None of the values below was calculated or measured; each is a machine-learned estimate of what the named method would yield. Some random noise has been added.

[estimated HSE06] The pair binding strength (energy by which the neutral pair lies below its separate neutral constituents) for a defect pair in monolayer WSe2 with an adsorbed Pd atom next to the C_Se substitutional defect is 2.43 eV.
Estimated HSE06 puts the binding energy (drop in energy from two distant neutral defects to one neutral pair) for Pt on the Si sublattice as a nearest neighbour of Se occupying one N site in β-Si3N4 at 5.61 eV.
The value we adopt for the estimated HSE06 pairwise binding energy of a pair of adjacent defects in WS2 (P63/mmc) comprising the Fe interstitial and P on the S sublattice (remark: all defects neutral) is 1.7 eV.
Next is Ge substituting for Zn paired with Mn at an interstitial site at nearest-neighbour distance in zinc-blende ZnS, where estimated HSE06 puts the association energy (energy released on pairing, with all species neutral) at 1.91 eV.
The binding energy (cost of moving the two defects far apart, all species neutral) that estimated HSE06 assigns to a single Te atom replacing O next to F on the O sublattice in TiO2 (I41/amd) is about 0.1 eV.
System: bulk 2H-WS2 with Sb substituting for S sitting right next to Bi occupying one S site (remark: all defects neutral); functional: estimated HSE06; defect-pair binding energy: -0.2 eV.
At the estimated HSE06 level, the defect-pair binding energy (all species neutral, positive for attraction) for the P-on-O substitution directly beside one Te atom in place of a host O atom in bixbyite Sc2O3 is 1.1 eV.
If you need the binding energy (drop in energy from two distant neutral defects to one neutral pair) for the nearest-neighbour configuration of an added Na atom on top of the layer and the Cl adatom in monolayer MoTe2, estimated HSE06 gives about 2.7 eV.
When a single Ru interstitial adjacent to the Ru interstitial in polar orthorhombic HfO2 is treated with estimated HSE06, the pair binding strength (energy by which the neutral pair lies below its separate neutral constituents) is 0.3 eV.
Note on the 1NN complex of one Ta atom in place of a host Ge atom with Pd occupying one Ge site in quartz-type GeO2: pair stabilization energy (energy saved by combining two neutral defects into a neutral complex) with estimated HSE06 is 4.2 eV.
We consider a defect pair in monolayer MoTe2 with an extra B atom on the monolayer next to an extra Na atom on the monolayer, for which the estimated HSE06 neutral binding energy (referenced to the two isolated neutral defects, positive if pairing is favoured) is 1.58 eV.
The predicted binding energy (drop in energy from two distant neutral defects to one neutral pair) for an extra Co atom between lattice sites and one Ru atom in an interstitial position on neighbouring sites in wurtzite AlN, using estimated HSE06, is 1.2 eV.
The estimated HSE06 number for the defect-defect binding energy of a vacancy on the As sublattice in zinc-blende BAs after capturing the Zn interstitial (remark: all defects neutral) is 4.4 eV.
The estimated HSE06 pair binding energy (energy of the isolated neutral defects minus that of the neutral pair) for a defect pair in zinc-blende ZnS with the F interstitial next to one vanadium atom in an interstitial position is 3.8 eV.
The estimated HSE06 data give the pair binding strength (energy by which the neutral pair lies below its separate neutral constituents) for a single Ru interstitial in the first coordination shell of a single Ti atom replacing Sc in bixbyite Sc2O3 as about 0.7 eV.
According to estimated HSE06, the pair binding energy (energy of the isolated neutral defects minus that of the neutral pair) for the nearest-neighbour configuration of Bi occupying one O site and the O vacancy in CeO2 equals 2.14 eV.
Estimated HSE06 defect-pair binding energy (all species neutral, positive for attraction) for one Mn atom in an interstitial position paired with an extra Pd atom between lattice sites at nearest-neighbour distance in InGaAs2 (P-4m2): 1.36 eV.
Q: What is the estimated HSE06 binding energy (separated minus paired, all defects neutral) for substitutional Nb on the Ga site next to Cu at an interstitial site in zinc-blende GaSb? A: 1.0 eV.
